This document contains no calculations or measurements, only machine-learned estimates of what each named method would give. Some random noise has been added.

Q: What is the ML-HSE06 binding energy Eb (positive means attraction) for neutral pair from neutral constituents for the vacancy–Ag complex (V_{Se}–Ag_{Zn}) in zinc-blende ZnSe? A: 2.99 eV.
ML-HSE06 predicts the pair stabilization energy (energy saved by combining two neutral defects into a neutral complex) for a single O atom replacing Se as a nearest neighbour of the V_Mo defect in ML MoSe2 to be 0.8 eV.
The short answer is that the ML-r2SCAN dopant segregation energy (best interface site relative to the semiconductor interior, negative if the interface is preferred) for interstitial vanadium sitting between the AuAl2 film and the Si(100) surface (remark: an idealized interface) is about -2.2 eV.
Going by ML-HSE06, the E_b (neutral pair from neutral constituents, energy released on pairing) for Re on Si's site next to interstitial O in diamond cubic Si (Fd-3m) should be 0.1 eV.
The ML-HSE06 value of the neutral-state binding energy for ML MoS2 with Bi occupying one S site sitting right next to an adsorbed F atom is about 1.48 eV.
The entry for an interface between Ta2C and Si(100) containing interstitial Zr (remark: an idealized interface) records the ML-r2SCAN interface segregation energy as -2.4 eV.
With exchange and correlation described by ML-r2SCAN, the dopant segregation energy for Na at an interstitial site at the boundary between Si(110) and a film of Ti (hcp) (remark: an idealized interface) is about -2.13 eV.
Based on ML-HSE06, the binding energy (positive if they attract) (between neutral defects) for F on Ge's site next to interstitial Li in zinc-blende SiGe (F-43m, an ordered alloy) is estimated at 1.6 eV.
In the ML-HSE06 description of the O_i defect trapped by a dopant-vacancy complex of composition Be4V in diamond cubic Si (Fd-3m), the interstitial binding energy (relative to the existing neutral cluster and a distant neutral interstitial, positive if bound) is about 2.2 eV.
The table lists the ML-r2SCAN relaxed adhesion energy (work per area to split the interface, minimized over which surface keeps the impurity) for Na(110)/SrF2(111) with 1.17 ML of S between film and substrate (remark: not checked against measurements) as 0.0 J m⁻².
